Estimates, from a fitted model

For each compound: ML-estimated characteristic Debye temperature [K]; ML-estimated thermal conductivity λ [W/(m K)]
Hf4ZnSi4 [C2/m] 401 15.5
FeTe2S2 244 2.16
Tm3In0.99La0.01N [Pm-3m] 307 20.7
Mg1.33Cr1.67O4 644 8.3
Li3Be2SbO6 663 4.34
RbNi2P2O7 474 3.94
ScCu3Se4 215 7.6
BaAg6As2 189 12.8